Estimates, from a fitted model

Columns: ML-estimated highest phonon frequency [cm⁻¹]; ML-estimated formation enthalpy [eV per atom]
AsBr2O | 730 -0.77
RbSmSiSe4 | 420 -1.4
ZnSe2Cl | 300 -0.69
Ge1.2Si0.8H2O3 | 2300 -1.6
CuC6 | 1800 0.33
CoH4Pb2(BrO2)2 | 2700 -1.1
BaHfGe3O9 | 930 -2.6
Yb4P3 | 270 -1.4
Zr5Si2C3 | 600 -1.0
Mn2MgMoO6 | 750 -2.3
GdCoO3 | 670 -2.6
NiAl2S4 | 520 -1.1
tetragonal Rb3Ni2Cl7 [I4/mmm, tetragonal] | 320 -1.7
NaCaF3 | 420 -3.7
BaCaF4 | 360 -4.2
cubic In0.2Ga0.8P [F-43m, cubic] | 380 -0.48